Estimates for ideal, clean interfaces

Crystal, Theory, Remark, Result
orthorhombic Ca2SnO4(010) covered by monoclinic Pt3Si(11-1), estimated r2SCAN+rVV10, this method failed a lab check: work of separation, work per unit area to separate the interface into two free surfaces 2.11 J/m2
hexagonal AuSn(0001) covered by hexagonal NbN(10-11), estimated r2SCAN+rVV10, -, work per unit area to separate the interface into two free surfaces 2.8 J/m2
trigonal BaMg2As2(0001) covered by cubic ZrRu(111), estimated r2SCAN+rVV10, this method failed a lab check: work of separation, work per unit area to separate the interface into two free surfaces 2.97 J/m2
film of Tl(0001) on C(001) (diamond type), estimated r2SCAN+rVV10, this method failed its lab check, reversible work per unit area to separate the interface into two free surfaces 1.15 J/m2
tetragonal CuAu(001) covered by hexagonal PtSb(10-10), estimated r2SCAN+rVV10, -, work per unit area to separate the interface into two free surfaces 2.26 J/m2
Pm-3m Sc3InN(110) on Fm-3m PbSe(110), estimated r2SCAN+rVV10, this method failed a lab check: work of separation, work per unit area to separate the interface into two free surfaces 2.09 J/m2
tetragonal CdGeAs2(100) covered by cubic NiO(100), estimated r2SCAN+rVV10, -, work per unit area to separate the interface into two free surfaces 0.91 J/m2
cubic Li(110) covered by hexagonal Ti3Se4(10-10), estimated r2SCAN+rVV10, -, work per unit area to separate the interface into two free surfaces 1.59 J/m2
P-62m Pd2Si(0001) on Pmn21 TaIrTe4(001), estimated r2SCAN+rVV10, -, work per unit area to separate the interface into two free surfaces 1.21 J/m2
hexagonal ZrB2(10-11) covered by cubic ScB12(111), estimated r2SCAN+rVV10, -, work per unit area to separate the interface into two free surfaces 4.65 J/m2
cubic K3OI(110) covered by cubic TbTe(100), estimated r2SCAN+rVV10, this method failed a lab check: work of separation, work per unit area to separate the interface into two free surfaces 0.28 J/m2
hexagonal BaAgSb(0001) covered by monoclinic MoO2(10-1), estimated r2SCAN+rVV10, this method failed a lab check: work of separation, work per unit area to separate the interface into two free surfaces 0.95 J/m2
rhombohedral RbPrSe2(10-11) covered by cubic ScAl3(110), estimated r2SCAN+rVV10, this method failed a lab check: work of separation, work per unit area to separate the interface into two free surfaces 0.68 J/m2
Pm-3m NbRh3(100) on Fm-3m BaO(100), estimated r2SCAN+rVV10, this method failed a lab check: work of separation, work per unit area to separate the interface into two free surfaces 2.35 J/m2
tetragonal NbPd3(001) covered by orthorhombic TaNi3(010), estimated r2SCAN+rVV10, -, work per unit area to separate the interface into two free surfaces 4.87 J/m2
orthorhombic Ru5Si3(110) covered by cubic Ir(110), estimated r2SCAN+rVV10, -, work per unit area to separate the interface into two free surfaces 5.82 J/m2